the junction between PbZrO₃ and LaScO₃, coherently strained to (001)-oriented SrHf₀.₇₅Ti₀.₂₅O₃ was studied in an ML model of a dielectric-dependent hybrid + SOC (remark: this method failed a lab check), where its valence band offset ΔE_v (positive if lower in LaScO₃) equals 0.86 eV.
Within an ML model of a dielectric-dependent hybrid + SOC, β-Al0.75Ga1.25O3/β-Al0.5In0.5GaO3 on β-Ga2O3(−201) (remark: this method failed a lab check) is found to have a valence band offset ΔE_v (positive if lower in β-Al₀.₅In₀.₅GaO₃) of -0.51 eV.